CaAgCuCl4 [Pnma] by ML-rev-vdW-DF2 -> predicted bandgap energy 1.83 eV
InFeTe2 [P-3m1] by ML-r2SCAN+rVV10 -> predicted bandgap energy 0.00 eV
Y2NiGa7 [P4mm] by ML-r²SCAN -> predicted bandgap energy 0.00 eV
Y2Ti6Si3Ge3Se7 [P-4m2] by ML-r2SCAN+D4 -> predicted bandgap energy 0.00 eV